# Output of a DFT surrogate for known or invented materials (not calculations)

CaI₂(0001)/BaAgSb(10-10) was studied in ML-r2SCAN+rVV10 with HSE06 band edges, where its valence band step from the substrate to the film equals -3.83 eV. Within ML-r2SCAN+rVV10 with HSE06 band edges, Cs₂HgO₂(001)/Sb₂Se₃(100) is found to have a valence band step from the substrate to the film of 0.65 eV. MgGeP₂(001)/MnF₂(100) was studied in ML-r2SCAN+rVV10 with HSE06 band edges, where its valence band step from the substrate to the film equals 1.63 eV. WS₂(0001)/CaZn₂P₂(0001) was studied in ML-r2SCAN+rVV10 with HSE06 band edges, where its valence band step from the substrate to the film equals -0.75 eV. InSe(0001) [P6₃/mmc]/ScVO₄(101) was studied in ML-r2SCAN+rVV10 with HSE06 band edges, where its valence band step from the substrate to the film equals 1.62 eV. KBr(110)/ZnTe(110) was studied in ML-r2SCAN+rVV10 with HSE06 band edges, where its valence band step from the substrate to the film equals -2.62 eV. SrS(100)/SrTe(100) was studied in ML-r2SCAN+rVV10 with HSE06 band edges, where its valence band step from the substrate to the film equals -1.07 eV. Within ML-r2SCAN+rVV10 with HSE06 band edges, P63/mmc MoS2(0001) on P21/m Zn3Mo2O9(001) is found to have a valence band step from the substrate to the film of 1.40 eV. Within ML-r2SCAN+rVV10 with HSE06 band edges, Cs₂S(001)/InGaAs₂(100) [zincblende (110)] is found to have a valence band step from the substrate to the film of -0.80 eV. Within ML-r2SCAN+rVV10 with HSE06 band edges, YOF(0001)/hexagonal BaI₂(0001) [4H polytype] is found to have a valence band step from the substrate to the film of -0.72 eV. AlInAs₂(001) [zincblende (100)]/InP(100) was studied in ML-r2SCAN+rVV10 with HSE06 band edges, where its valence band step from the substrate to the film equals 0.15 eV. Within ML-r2SCAN+rVV10 with HSE06 band edges, R-3m RbYS2(10-14) on P4/nmm Bi2OS2(001) is found to have a valence band step from the substrate to the film of -0.33 eV.